Surrogate-model predictions

surrogate HSE06 gives the V_Al defect with a single Al vacancy as its nearest neighbour in α-Al2O3 a binding energy for E_F pinned at the valence band's top of -0.37 eV.
estimated HSE06 gives interstitial H paired with the Li interstitial at nearest-neighbour distance in α-quartz SiO2 a binding energy of the 0 complex of 1.91 eV.
estimated HSE06 predicts that a complex of interstitial Ni and one N atom in place of a host As atom at nearest-neighbour separation in In0.5Ga0.5As, with In and Ga in alternate (001) planes (the real alloy is mostly random) has a binding energy of the pair in charge state 0 of 0.29 eV.
ML-predicted HSE06 predicts that the Y-on-Si substitution adjacent to Zr substituting for Si in beta-Si3N4 [P63/m] (remark: shallow levels aren't counted) has a +1/0 level relative to the VBM of 0.32 eV.
surrogate HSE06 gives S on the O sublattice adjacent to Ni substituting for Hf in monoclinic HfO2 [P21/c] a binding energy for Ni_Hf(-3) + S_O(0) → Ni_Hf–S_O(-3) of 1.31 eV.
ML-predicted HSE06 gives one Al atom in place of a host Ge atom next to Na at an interstitial site in alpha-Ge a binding energy (positive if they attract) (Al_Ge(-1) + Na_i(+1) → Al_Ge–Na_i(0)) of 0.38 eV.
ML-estimated HSE06 gives substitutional Re on the Mo site immediately neighbouring substitutional Te on the S site in 2H-MoS2 [P63/mmc] (remark: shallow levels aren't counted) an energy of the +1/0 transition above the valence band top of 0.99 eV.
estimated r2SCAN predicts that the +4 state of mobile interstitial C in tetragonal ZrO2 has a long-range migration barrier of 1.45 eV.
surrogate r2SCAN predicts that Cd_Ni + V_Ni complex in fluorite-type NiSi2 has a migration barrier of 3.51 eV.
surrogate r2SCAN predicts that Se_O with a neighbouring V_O in charge state 0 in Sc2O3 [Ia-3] (bixbyite) has a diffusion barrier of 3.13 eV.
estimated r2SCAN gives the 0 state of interstitially diffusing Ge in ZnTe [F-43m] (zinc-blende) an activation energy for migration of 0.56 eV.
ML-estimated HSE06 predicts that a nearest-neighbor pair of interstitial O and a Ni atom at an interstitial site in zinc-blende GaAs [F-43m] (remark: shallow levels aren't counted) has a +2/+1 level relative to the VBM of 0.01 eV.
surrogate HSE06 gives a complex of chlorine in place of one nitrogen atom and hafnium replacing a boron atom in h-BN (remark: shallow levels aren't counted) an energy of the +1/-1 transition above the valence band top of 4.47 eV.
surrogate HSE06 predicts that the 0 state of Mo(Al) diffusing via V(Al) in wurtzite AlN has a hopping barrier for long-range diffusion of 3.17 eV.
ML-estimated HSE06 gives the Ni interstitial immediately neighbouring Se at a site normally held by O in wurtzite ZnO [P63mc] (remark: shallow levels aren't counted) a E_C − ε(+2/+1) of 1.48 eV.
surrogate r2SCAN gives substitutional Ag on the Si sublattice diffusing with a Si vacancy in CoSi2 [Fm-3m] (fluorite-type) a migration barrier of 1.88 eV.
ML-estimated HSE06 gives Zn on the Ga sublattice immediately neighbouring the C-on-P substitution in cubic GaP (remark: shallow levels aren't counted) a position of the -1/-2 level above the VBM of 0.34 eV.
ML-estimated HSE06 predicts that a Se_O substitution beside a Ge atom occupying a Mg site in rock-salt MgO (remark: shallow levels aren't counted) has a location of ε(-1/-2) above the valence band edge of 6.02 eV.
surrogate HSE06 gives I on the O site paired with a H_i interstitial in α-quartz GeO2 [P3121] an energy lowering upon pairing, I_O(+1) + H_i(+1) → I_O–H_i(+2) of -0.46 eV.
ML-predicted HSE06 gives Si substituting for Ca next to interstitial H in fluorite CaF2 a charge-conserving binding energy for Si_Ca(-2) + H_i(-1) → Si_Ca–H_i(-3) of 0.83 eV.
ML-estimated HSE06 predicts that Na on Sn's site next to Nb on Sn's site in rutile SnO2 [P42/mnm] has a stabilization energy of the pair in Na_Sn(-3) + Nb_Sn(+1) → Na_Sn–Nb_Sn(-2) of 1.89 eV.
surrogate r²SCAN gives vanadium migration by the interstitial mechanism in WS2 [P63/mmc] (bulk 2H, charge +3) a migration barrier of 1.31 eV.
surrogate HSE06 gives a complex of the La_Zr substitutional defect and W on the Zr sublattice at nearest-neighbour separation in HfZrO4 [Pc] (an ordered alloy) (remark: shallow levels aren't counted) a ε(+1/0) above the valence band maximum of 3.31 eV.
ML-estimated HSE06 predicts that Mo at a site normally held by Ga and Al at a site normally held by Ga side by side in β-Ga2O3 (remark: shallow levels aren't counted) has a E(+3/+2) − E_VBM of 1.32 eV.